Lu2Ge2O7 (space group Fd-3m), Ge vacancy (VGe); ML-r2SCAN with HSE06 band edges (remark: further charges may be stable); (0/1−) defect level above the top of the valence band 2.0 eV
H34PtC31N2Cl2O6 (space group P-1), substitutional Se on the Cl site (SeCl); ML-r2SCAN with HSE06 band edges (remark: further charges may be stable); (0/1−) defect level above the top of the valence band 2.3 eV
BeSnSbAs (space group Cc), substitutional C on the As site (CAs); ML-r2SCAN+rVV10 with HSE06 band edges (remark: further charges may be stable); (0/1−) defect level above the top of the valence band 0.0 eV
CuBe2AlS4 (space group Pc), S on the Al site (SAl); ML-hybrid DFT (HSE06) (remark: further charges may be stable); (0/1−) defect level above the top of the valence band 1.4 eV
Cu2MgSnSe3S (space group Cm), Mg vacancy (VMg); ML-hybrid DFT (HSE06) (remark: further charges may be stable); (0/1−) defect level above the top of the valence band 0.1 eV
SrVO2(SeO3)F (space group Pbca), native F interstitial (F(i)); ML-hybrid DFT (HSE06) (remark: further charges may be stable); (0/1−) defect level above the top of the valence band 2.9 eV
ordered AlAs0.875P0.125 (space group F-43m), P on the As site (PAs); ML-DD-RSH-CAM (remark: further charges may be stable); (0/1−) defect level above the top of the valence band 2.3 eV
TiFeRuSi (space group F-43m), Co on Si's site; ML-r2SCAN with HSE06 band edges (remark: further charges may be stable); (0/1−) defect level above the top of the valence band 0.2 eV
La3YO6 (space group R-3), substitutional F on the O site (FO); ML-r2SCAN with HSE06 band edges (remark: further charges may be stable); (0/1−) defect level above the top of the valence band 5.3 eV
WMoS8 (space group P-1), W on S's site; ML-DD-RSH-CAM (remark: further charges may be stable); (0/1−) defect level above the top of the valence band 1.5 eV
Cu2Al2Te3S (space group C2), substitutional Si on the Al site (SiAl); ML-hybrid DFT (HSE06) (remark: further charges may be stable); (0/1−) defect level above the top of the valence band 1.5 eV
schafarzikite-type ZnSb2O4, substitutional Ge on the Sb site (GeSb); ML-hybrid DFT (HSE06) (remark: further charges may be stable); (0/1−) defect level above the top of the valence band 1.4 eV
Sr4AgAuO6 (space group Cmcm), Ag on the Sr site (AgSr); ML-hybrid DFT (HSE06) (remark: further charges may be stable); (0/1−) defect level above the top of the valence band 0.4 eV
sulvanite-type Cu3VSe4, substitutional N on the Se site (N(Se)); ML-r2SCAN with HSE06 band edges (remark: further charges may be stable); (0/1−) defect level above the top of the valence band 0.4 eV
Sr3WN4 (space group Pmn2_1), substitutional Ru on the W site (RuW); ML-r2SCAN with HSE06 band edges (remark: further charges may be stable); (0/1−) defect level above the top of the valence band 2.0 eV
Cu2ZnGeS4 (space group Pmn2_1), Zn vacancy (VZn); ML-hybrid DFT (HSE06) (remark: further charges may be stable); (0/1−) defect level above the top of the valence band 0.1 eV
CuZn2GaS4 (space group I-42m), Li on Zn's site; ML-hybrid DFT (HSE06) (remark: further charges may be stable); (0/1−) defect level above the top of the valence band 0.2 eV
MgReN3 (space group Cmme), native N interstitial (N(i)); ML-DD-RSH-CAM (remark: further charges may be stable); (0/1−) defect level above the top of the valence band 2.4 eV
KCuS (space group Pnma), substitutional Gd on the Cu site (GdCu); ML-r2SCAN+rVV10 with HSE06 band edges (remark: further charges may be stable; 4f levels left out); (0/1−) defect level above the top of the valence band 2.9 eV
GaAlS3 (space group Cc), Al vacancy (VAl); ML-r2SCAN with HSE06 band edges (remark: further charges may be stable); (0/1−) defect level above the top of the valence band 1.1 eV
AuPO4 (space group C2/c), substitutional F on the O site (FO); ML-r2SCAN with HSE06 band edges (remark: further charges may be stable); (0/1−) defect level above the top of the valence band 3.0 eV
SnO2 (space group I-42d), substitutional Eu on the Sn site (EuSn); ML-hybrid DFT (HSE06) (remark: further charges may be stable); (0/1−) defect level above the top of the valence band 2.4 eV
fluorite CaF2, substitutional S on the F site (SF); ML-hybrid DFT (HSE06) (remark: further charges may be stable); (0/1−) defect level above the top of the valence band 4.8 eV
Hf2ON2 (space group P1), substitutional C on the N site (CN); ML-r2SCAN with HSE06 band edges (remark: further charges may be stable); (0/1−) defect level above the top of the valence band 1.3 eV